Machine-learning estimates.

Fr5AuO2Te (space group P4/mmm), C on Te's site by ML-r2SCAN with HSE06 band edges (remark: further charges may be stable) → (0/+) charge transition level above the VBM 1.15 eV